formula  symmetry  method  effective mass of conduction electrons within the a–b plane [m_0]
Na2SrTa2O7  I4/mmm  ML-r2SCAN  0.29